Learned estimates of DFT results for possibly hypothetical materials (not first-principles results):

Q: What does ML-r²SCAN give for amorphous 58.6SiO2-36.6SrO-4.7Sc2O3 (mol%) (remark: a learned potential made the glass)?
A: The formation energy is -3.17 eV/atom.

Task: estimate the ML-r2SCAN+rVV10 with HSE06 band edges result for interstitial Sb in ordered Ga0.5Al0.5Sb (space group P-4m2) (at the chemical potential limit most favorable to the defect) (remark: further charges may be stable).
Answer: formation energy with Fermi level in mid gap 3.21 eV

Q: What does ML-r²SCAN give for GeAs4S8 (space group F-43m) (remark: without LO-TO splitting)?
A: The highest zone-center phonon frequency is 377 cm-1.

Q: What does ML-r²SCAN give for a neutral O vacancy in Sr5La3Te4Ta4O24 (space group P1) (O-rich)?
A: The formation energy is 3.69 eV.

Task: estimate the ML-r2SCAN+rVV10 result for monolayer Sb2Te3 on Mo(110).
Answer: unrelaxed work of separation 2.92 J/m²

Q: What does ML-r²SCAN give for the Pb_Ti + Ti_Pb antisite pair in Ba2PbTiO6 (space group Pm) (charge: 0)?
A: The energy to exchange two nearby atoms is 0.36 eV.

Q: What does an ML model of a learned potential give for a-As7Ge4Se69Te20?
A: The density is 4.52 g/cm³.

Task: estimate the ML-r2SCAN+rVV10 result for a-Al0.55Si0.45O1.011N0.476 (remark: a learned potential made the glass).
Answer: density 2.93 g/cm³

Task: estimate the ML-r²SCAN result for a MgBe3S4(01-15) slab (space group R3m).
Answer: ionization energy 6.11 eV

Task: estimate the ML-HSE result for V4GeMo2F24 (space group C2/c).
Answer: predicted band gap 2.11 eV

Task: estimate the ML-HSE06+SOC result for the AlxGa1−xSb (x = 0.25)/InxGa1−xP (x = 0.625) heterojunction, coherently strained to (001)-oriented GaSb (remark: this method failed a lab check).
Answer: hole barrier from the first layer into the second 0.55 eV

Task: estimate the ML-r2SCAN+rVV10 with HSE06 band edges result for I4/mmm WSi2(110) on I-42d CuBSe2(101) (remark: this method failed a lab check).
Answer: electron barrier 1.72 eV